Surrogate-model predictions

estimated HSE06 gives Al on Zn's site next to As on Zn's site in wurtzite ZnO (remark: shallow levels aren't counted) a +3/+2 ionization level above the VBM of 0.97 eV.

surrogate HSE06 predicts that Ag on Al's site next to Ca on Al's site in θ-Al2O3 (C2/m) (remark: shallow levels aren't counted) has a thermodynamic charge transition level (0/-1) from the valence band of 1.07 eV.

estimated HSE06 predicts that the C monovacancy in the first coordination shell of the Sb_C substitutional defect in 4H-SiC (remark: shallow levels aren't counted) has a +3/+1 level relative to the VBM of 1.07 eV.

ML-HSE06 gives Ag on the Si sublattice and Li at an interstitial site on neighbouring sites in α-quartz SiO2 (remark: shallow levels aren't counted) a transition level above valence band (0/-1) of 2.15 eV.

surrogate HSE06 predicts that the Al_Hf-V_Hf complex in monoclinic HfO2 (P21/c) (remark: shallow levels aren't counted) has a transition level above valence band (-3/-5) of 2.46 eV.

estimated HSE06 predicts that the nearest-neighbour pair of substitutional Al on the Si site and Pd on the Si sublattice in silicon (remark: shallow levels aren't counted) has a thermodynamic charge transition level (0/-1) from the valence band of 0.69 eV.

ML-predicted HSE06 predicts that the nearest-neighbour pair of C substituting for O and a single W atom replacing Zr in monoclinic ZrO2 (remark: shallow levels aren't counted) has a E(-1/-2) − E_VBM of 4.67 eV.

surrogate HSE06 predicts that a complex of interstitial Fe and a single Cl interstitial at nearest-neighbour separation in hexagonal La2O3 (remark: shallow levels aren't counted) has a thermodynamic charge transition level (+4/+3) from the valence band of 1.41 eV.